Estimated by a model fitted to DFT

* 4H-CSi, interstitial As diffusion, net charge 0: ML-r²SCAN migration barrier 1.64 eV
* ZrO2 in P42/nmc, Zn migration by the vacancy mechanism, tetragonal, on Zr's site, paired with a vacancy of Zr, charge -6: surrogate HSE06 migration barrier 2.62 eV